# Estimates from a network trained on simulations for known or invented materials (not calculations)

With ML-r²SCAN with HSE06 band edges, we obtain for 6H-SiC(000-1) with a Nb4N5 overlayer (remark: this method failed a lab check) a Schottky barrier to the conduction band of 1.44 eV.

With ML-r²SCAN with HSE06's shift, we obtain for amorphous Si67Pb19Al9Ti5 oxide (remark: a learned potential made the glass; this method failed a lab check) an estimated Tauc band gap of 4.56 eV.

Calculations on Si2TaSe6 [C2/c] with ML-r²SCAN+U, with HSE06's ε∞ yield a static ε_r of 10.5.

Calculations on In2Pd2Co2Zr3Sb(100) [I-4m2] with ML-r²SCAN+rVV10 yield a work function of 4.15 eV.

With ML-r²SCAN, we obtain for neutral v_Pd in AlAu2Pd6 [P42/mnm] (palladium-rich environment) a ΔE_f of 0.99 eV.

Calculations on CdGd2S4(121) [P2/c] with ML-r²SCAN yield an E_surf of 0.58 J m⁻².

With ML-r²SCAN, we obtain for neutral v_Te in Ga2Ca4Sr2GeTe7 [Cc] (tellurium-rich environment) a ΔE_f of 3.43 eV.

With ML-r²SCAN with HSE06 band edges, we obtain for v_O in TiCaSi2O7 [C2] (remark: further charges may be stable) a (-1/0) defect level above the top of the valence band of 4.42 eV.

With ML-r²SCAN, we obtain for ZrScNi2Bi2 [P-4m2] a bulk elastic modulus of 107 GPa.

Calculations on strontium molybdate(001) [I41/a] with ML-r²SCAN+U+rVV10 yield an E_surf of 0.68 J m⁻².

With ML-PBEsol, we obtain for CMg2(11-22) [P6/mmm] a work function of 3.38 eV.

With ML-r²SCAN, we obtain for the a-SiO2/a-HfO2 interface with Sc–Tl oxide interlayer (cation ratio 75:25) (remark: a learned potential made the glass; this method failed a lab check; the HfO2 is largely crystalline) a threshold-voltage change (ΔV_TH) of -0.397 V.

With ML-r²SCAN, we obtain for neutral v_O in CuY4O7 [C2/m] (oxygen-rich environment) a ΔE_f of 2.58 eV.

Calculations on MgBeB4C4 [Cm] with ML-r²SCAN+rVV10 yield an electron effective mass of 0.49 m0.

Calculations on U3PaK2O12 [R-3m] with ML-r²SCAN yield an estimated electronic band gap of 0.70 eV.

Calculations on tungsten carbide (11-20) with a monoclinic molybdenum dioxide (10-1) overlayer, coincidence cell 4 with ML-r²SCAN+rVV10 (remark: this method failed a lab check) yield a W_sep of 3.21 J m⁻².

Calculations on v_S in Nd3La9S8N4O4 [Pc] with ML-HSE06 (remark: further charges may be stable; 4f levels left out) yield a (0/+1) defect level above the top of the valence band of 2.32 eV.

Calculations on bilayer GeCoTe3 with ML-r²SCAN+rVV10 (remark: this method failed a lab check) yield a work of separation W_sep of 0.349 J m⁻².

Calculations on Ir3TlLa [Fddd] with ML-r²SCAN (remark: without LO-TO splitting) yield a highest phonon wavenumber at q = 0 (without LO–TO splitting) of 222 1/cm.

With ML-r²SCAN, quasi-harmonic to first order, we obtain for ZrSc2O5 [C2/c] a mean linear thermal expansion coefficient at 300 K from r2SCAN of 5.5 ppm/°C.

Calculations on neutral v_Ga in Ga4Zr3Ge4 [Immm] (gallium-rich environment) with ML-r²SCAN+rVV10 yield a ΔE_f of -0.28 eV.

Calculations on glassy titanium hafnium strontium oxide (Hf/(Ti+Hf+Sr) = 0.42, Sr/(Ti+Hf+Sr) = 0.08) with ML-r²SCAN+rVV10 (remark: a learned potential made the glass) yield a density of 6.37 g/cc.

With ML-r²SCAN+rVV10, we obtain for Ga3Li3SiS4Se4(011) [P2] an E_surf of 0.57 J m⁻².

With ML-r²SCAN+rVV10, we obtain for glassy Ge-In-Ag-S (32 at.% In, 15 at.% Ag and 9 at.% S, balance Ge) (remark: a learned potential made the glass) a formation energy per atom (E_form) of 0.04 eV atom⁻¹.